None of the values below was calculated or measured; each is a machine-learned estimate of what the named method would yield. Some random noise has been added.

What does estimated r2SCAN give for the segregation energy (final minus initial energy as the dopant leaves the semiconductor interior for the best interface site) of an extra vanadium atom between lattice sites at the junction of ZrSi2 (C49) and SiGe(110) (remark: an idealized interface)? -2.1 eV.
[estimated HSE06] The defect-pair binding energy (all species neutral, positive for attraction) for the H_O substitutional defect paired with Hf at a site normally held by Y at nearest-neighbour distance in Y2O3 (Ia-3) is 2.23 eV.
With exchange and correlation described by estimated r2SCAN, the minimum segregation energy (interface minus semiconductor interior, at the most favourable site) for the Li/Ge(111) heterointerface hosting a single P atom replacing Ge (remark: an idealized interface) is -1.1 eV.
For an interface between ZrSi2 (C49) and Ge(111) containing the Li_i defect (remark: an idealized interface), the interface segregation energy at the estimated r2SCAN level of theory is -0.73 eV.
Modelling an extra vanadium atom between lattice sites adjacent to Pd at an interstitial site in Ge (Fd-3m) (remark: all defects neutral) with estimated HSE06, one finds that the defect-pair binding energy is 1.1 eV.
Q: What is the estimated r2SCAN relaxed work of adhesion for Sn(100) bonded to Sc-ended ScB2(0001) (aluminium diboride structure) with 1.1e15 atoms/cm² of B in between (remark: not checked against measurements)? A: 1.7 J/m2.
Within estimated r2SCAN, the best-site segregation energy (interface minus semiconductor interior) for amorphous La0.8Si0.2O1.6 on Si(001) with a single Li interstitial at the interface (remark: an idealized interface; a learned potential made the glass) comes to -0.6 eV.
In this work, the neutral complex binding energy for a defect pair in monolayer WS2 with Se substituting for S next to Te substituting for S at the estimated HSE06 level is about 0.7 eV.
The estimated r2SCAN prediction for the energy of segregation (dopant at the optimal interface site minus dopant in the semiconductor) of an interface between HfGe (FeB type) and Si(001) containing the Mn_i defect (remark: an idealized interface) is about -3.1 eV.
Evaluating the pair binding energy (neutral charge states, negative if unbound) for F at an interstitial site with the Te_O substitutional defect as its nearest neighbour in quartz-type GeO2 with estimated HSE06 gives 1.24 eV.
